A fitted model's guesses for materials that may not exist (not calculations):

According to ML-hybrid DFT (HSE06), orthorhombic Mo₁₂In₁₁YO₄₈ (Cmmm, no. 65) has a predicted VBM–CBM gap of 1.8 eV. According to ML-hybrid DFT (HSE06), orthorhombic GaCrSr₆Si₃Se₁₅ (Cmce, no. 64) has a predicted VBM–CBM gap of 2.1 eV. According to ML-hybrid DFT (HSE06), hexagonal TiAlSe₃ (P6₃/mmc, no. 194) has a predicted VBM–CBM gap of 0.3 eV. At the ML-hybrid DFT (HSE06) level, orthorhombic HgIn₂Zn₃YKTe₉ (Cmcm, no. 63) shows a predicted VBM–CBM gap of 1.4 eV. At the ML-hybrid DFT (HSE06) level, orthorhombic Sn₄SeO₃ (Pmn2₁, no. 31) shows a predicted VBM–CBM gap of 1.6 eV. According to ML-HSEsol, monoclinic SnZnLi₂Se₃S (Cm, no. 8) has a predicted VBM–CBM gap of 2.3 eV. At the ML-evGW0 level, hexagonal WLiO₂ (P6₃/mmc, no. 194) shows a predicted VBM–CBM gap of 2.5 eV. At the ML-hybrid DFT (HSE06) level, Zn6BiTe2Mo2IO22 (R-3) shows a predicted VBM–CBM gap of 3.4 eV. At the ML model of an optimally tuned hybrid with spin-orbit coupling level, tetragonal BeZn₃S₄ (I4̄2m, no. 121) shows a predicted VBM–CBM gap of 4.6 eV. According to ML-hybrid DFT (HSE06), BiAlTeO6 (Pna21) has a predicted VBM–CBM gap of 4.1 eV. According to ML-hybrid DFT (HSE06), monoclinic NpSc₂Rb₃S₆ (C2/m, no. 12) has a predicted VBM–CBM gap of 1.7 eV. According to ML-hybrid DFT (HSE06), monoclinic BiY₃Se₆ (P2₁/m, no. 11) has a predicted VBM–CBM gap of 2.2 eV. At the ML-hybrid DFT (HSE06) level, HfTi2N4 (P-1) shows a predicted VBM–CBM gap of 1.2 eV. At the ML-hybrid DFT (HSE06) level, orthorhombic La₃TlO₆ (Cmc2₁, no. 36) shows a predicted VBM–CBM gap of 3.2 eV. At the ML-hybrid DFT (HSE06) level, triclinic Co₂Ti₃VAs₆O₂₄ (P1, no. 1) shows a predicted VBM–CBM gap of 2.3 eV. At the ML-HSE06+D3 level, cubic InZn₃P₃ (F4̄3m, no. 216) shows a predicted VBM–CBM gap of 1.1 eV. According to ML-hybrid DFT (HSE06), orthorhombic NaZnNOF₆ (Pnma, no. 62) has a predicted VBM–CBM gap of 4.9 eV. According to ML-GW (G₀W₀@r²SCAN), orthorhombic lithium dihydrogen phosphite (Pna2₁, no. 33) has a predicted VBM–CBM gap of 10.5 eV. According to ML-HSE06+D3, trigonal Ti₁₃As₂S₂₇ (P3, no. 143) has a predicted VBM–CBM gap of 0.3 eV. At the ML-hybrid DFT (HSE06) level, ScInS2 (P-3) shows a predicted VBM–CBM gap of 0.8 eV. According to ML-hybrid DFT (HSE06), monoclinic Ca₄AsI₅ (C2/m, no. 12) has a predicted VBM–CBM gap of 2.7 eV. According to ML-hybrid DFT (HSE06), SrMg2Si2MoO10 (Cmmm) has a predicted VBM–CBM gap of 3.6 eV. At the ML-hybrid DFT (HSE06) level, orthorhombic TaAm₆Na₁₀Ba₂O₂₀ (Pmma, no. 51) shows a predicted VBM–CBM gap of 0.0 eV. At the ML-DD-RSH-CAM with spin-orbit coupling level, monoclinic RuAs₂O₇ (P2₁/c, no. 14) shows a predicted VBM–CBM gap of 3.8 eV.